All results below come from a machine-learned surrogate that estimates what the named method would give; none is a calculation or measurement. Some random noise has been added.

Here the binding energy (neutral pair from neutral constituents, isolated defects minus complex) for a complex of substitutional Zn and interstitial Ag (Zn_Ge–Ag_i) in α-Ge is given by surrogate HSE06 hybrid DFT as about 1.5 eV.
The entry for an Ag_Si-F_i pair in zinc-blende Si0.5Ge0.5 (an ordered alloy) records the surrogate HSE06 hybrid DFT pairing energy (neutral defects, energy cost of separating the pair) as 0.8 eV.
The surrogate HSE06 hybrid DFT functional places the overall binding energy for the vacancy-centred Sb2V cluster in silicon (Si) (remark: all defects neutral) at 2.9 eV.
Applied to the dopant-decorated vacancy N4V in diamond cubic Si (Fd-3m) with interstitial F attached, surrogate HSE06 hybrid DFT gives the neutral-interstitial binding energy as 1.6 eV.
For the palladium–palladium complex (Pd_i–Pd_i) in zincblende SiGe (an ordered alloy), the surrogate HSE06 hybrid DFT binding energy (positive if they attract) (between neutral defects) is 1.2 eV.
The interstitial trapping energy obtained with surrogate HSE06 hybrid DFT for Li at an interstitial site attached to a complex of one vacancy and four C on adjoining lattice sites in elemental silicon-I (remark: all defects neutral) is about 3.0 eV.
System: the complex formed when the Mo interstitial joins the dopant-decorated vacancy BiV in diamond-cubic Ge; functional: surrogate HSE06 hybrid DFT; attachment energy (one extra neutral interstitial joining a neutral cluster, positive if bound): 2.73 eV.
For a Pd interstitial paired with a S interstitial (Pd_i–S_i) in Ge, the surrogate HSE06 hybrid DFT complex binding energy for neutral pair from neutral constituents (> 0 is attractive) is 0.80 eV.
We consider a Mn_Si-Ga_Si pair in zinc-blende Si0.5Ge0.5 (ordered alloy phase), for which the surrogate HSE06 hybrid DFT pairing energy for neutral pair from neutral constituents (positive = bound) is 0.66 eV.
For the pairing energy for neutral defects (> 0 is attractive) of Cl on Ge's site next to interstitial Ag in diamond-cubic Ge (Fd-3m), surrogate HSE06 hybrid DFT yields about 1.7 eV.
For the complex formed when an extra Pd atom between lattice sites joins the vacancy-dopant cluster PV in diamond cubic Si (Fd-3m), surrogate HSE06 hybrid DFT gives the sequential binding energy (energy with which the preformed neutral cluster holds one further neutral interstitial) as about 3.9 eV.
Estimated Eb (isolated defects minus complex) for neutral pair from neutral constituents for the S_Ge-Cr_i associate in α-Ge (surrogate HSE06 hybrid DFT): about 1.7 eV.
The pairing energy (neutral pair from neutral constituents, energy released on pairing) for W on Si's site next to interstitial Mn in zinc-blende SiGe (F-43m, an ordered alloy), according to surrogate HSE06 hybrid DFT, is 2.3 eV.
Question: For a pair made of substitutional Cr and the Cl interstitial in diamond-cubic Ge, what is the binding energy (positive if they attract) (between neutral defects) in surrogate HSE06 hybrid DFT? Answer: about 1.36 eV.
For a vacancy decorated with two Ge and two As on adjacent substitutional sites in Si (elemental silicon), the total neutral-cluster binding energy at the surrogate HSE06 hybrid DFT level of theory is 4.5 eV.
